Machine-learning estimates, not calculations

At the ML-estimated r2SCAN+rVV10 level, P42/ncm AuI(001) on I41/amd ScVO4(110) shows a work of separation per unit area of 0.25 J/m2. At the ML-estimated r2SCAN+rVV10 level, P2₁/m Ir₄Si₅(001)/Pm-3m NdHg(110) shows a work of separation per unit area of 2.61 J/m2. According to ML-estimated r2SCAN+rVV10, Cu(111) on YB-ended YB2(11−21) (aluminium diboride structure) (remark: this method has passed no lab check, and failed one on pairs that react) has an interface separation energy of 2.92 J/m2. At the ML-estimated r2SCAN+rVV10 level, Pbcn Mo₂C(010)/P-3m1 CaCd₂Sb₂(0001) (remark: this method failed a lab check: work of separation) shows a work of separation per unit area of 2 J/m2. At the ML-estimated r2SCAN+rVV10 level, Fm-3m Ir(100)/R-3m CdCN₂(11-20) (remark: this method failed a lab check: work of separation) shows a work of separation per unit area of 1.72 J/m2. At the ML-estimated r2SCAN+rVV10 level, Cu(111) on CaZrO3(001) (orthorhombic perovskite structure) (remark: this method failed a lab check: a work of adhesion's change between two substrates) shows an interface separation energy of 1.1 J/m2. At the ML-estimated r2SCAN+rVV10 level, P21/m MoTe2(001) on P-3m1 BaMg2Bi2(10-11) (remark: this method failed a lab check: work of separation) shows a work of separation per unit area of 0.41 J/m2. At the ML-estimated r2SCAN+rVV10 level, I4/mcm Mo₅Si₃(110)/Cmcm FeAl₆(111) shows a work of separation per unit area of 3.39 J/m2. At the ML-estimated r2SCAN+rVV10 level, Pm-3m RuAl(110)/F-43m CdSe(110) (remark: this method failed a lab check: work of separation) shows a work of separation per unit area of 1.76 J/m2. According to ML-estimated r2SCAN+rVV10, I-42d CaGeN₂(001)/I-4 Cu₂ZnSnS₄(001) has a work of separation per unit area of 1.52 J/m2. At the ML-estimated r2SCAN+rVV10 level, C2/c Ta₆S(001)/I4/mcm W₅Si₃(101) shows a work of separation per unit area of 5.15 J/m2. According to ML-estimated r2SCAN+rVV10, P6₃/mmc Mo₂GaC(10-10)/R-3 ZnTiO₃(10-14) (remark: this method failed a lab check: work of separation) has a work of separation per unit area of 0.76 J/m2. At the ML-estimated r2SCAN+rVV10 level, P-42₁m BaS₃(001)/P4₂/mnm RuIn₃(001) shows a work of separation per unit area of 1.26 J/m2. According to ML-estimated r2SCAN+rVV10, P6₃/mmc Co(10-10)/I4₁22 CdAs₂(100) (remark: this method failed a lab check: work of separation) has a work of separation per unit area of 1.97 J/m2. At the ML-estimated r2SCAN+rVV10 level, P-6m2 MoP(10-10)/I4/mcm Pt₃Ge(112) shows a work of separation per unit area of 3 J/m2. According to ML-estimated r2SCAN+rVV10, a film of Co(0001) on TaB(101) (remark: this method has passed no lab check, and failed one on pairs that react) has an interface separation energy of 4 J/m2.